Machine-learning estimates for materials that may not exist (not first-principles results)

Q: What does ML-HSE06 give for Yb substituting for Cd (Yb_Cd) in ordered Cd0.5Zn0.5S [Pna2_1, orthorhombic] (remark: further charges may be stable)?
A: The (+1/0) charge transition level below the CBM is 1.6 eV.

Task: estimate the ML-r²SCAN result for Ir2Pd5Pt5 [P2].
Answer: transverse sound velocity 2.1 km/s

Task: estimate the ML-r2SCAN+rVV10 result for barium orthoplumbate (001) [I4/mmm]/magnesium silicide (111) [Fm-3m].
Answer: potential step due to the interface dipole -0.9 eV

Task: estimate the ML-r2SCAN+rVV10 result for Y6Bi3As2Te [C2/m, monoclinic].
Answer: hyperbolic spectral bandwidth Δ(ħω) 0.00 eV

Task: estimate the ML-r2SCAN + SOC result for Li2BeBCN [P-6m2, hexagonal].
Answer: valence-band spin-splitting energy 0.0 meV

Q: What does ML-r2SCAN+rVV10 give for BiGaO3 [Pnma, orthorhombic]?
A: The V/N is 12 Å3/atom.

Q: What does ML-DD-r2SCANH with spin-orbit coupling give for Sr4P2O [I4/mmm, tetragonal]?
A: The Eg^dir − Eg (DD-r2SCANH) is 0.04 eV.

Q: What does ML-r²SCAN give for Li2SO4 [Fddd]?
A: The minimum phonon thermal conductivity is 1.4 W/(m K).

Task: estimate the ML-r²SCAN result for La10In3Cu2Rh10 [R3m, rhombohedral].
Answer: density ρ 8.4 g/cm³

Q: What does ML-r²SCAN give for MnCa3O9 [Cc, monoclinic]?
A: The Poisson's ratio is 0.30.

Task: estimate the ML-r2SCAN + SOC result for Al(SeO4)F [C2/c].
Answer: band gap Eg including spin-orbit coupling (r2SCAN) 4.6 eV

Task: estimate the ML-HSE06 result for RbTlTeO4 [Cm, monoclinic].
Answer: estimated min. direct gap (incl. SOC) 4.2 eV

Q: What does ML-r²SCAN give for Mg6PdGa12 [R-3, rhombohedral]?
A: The density ρ is 5.2 g/cm³.

Task: estimate the ML-r²SCAN result for La5MgAl4 [P4/mmm].
Answer: elastic stiffness C12 37 GPa

Task: estimate the ML-r²SCAN result for Sr3Ca3Y2Si5Ge12 [Pmn2_1, orthorhombic].
Answer: reflectance (λ = 550 nm) 47 %

Q: What does ML-r²SCAN give for Sr2MgAu3Sn4 [P-4m2, tetragonal]?
A: The Fermi velocity vF (rms) is 7.7 ×10⁵ m/s.